Surrogate-model predictions for known or invented materials.

amorphous 71.8SiO₂–28.2Na₂O (mol%) by ML-r2SCAN+rVV10 (remark: a learned potential made the glass) => gravimetric density 2.39 g/cc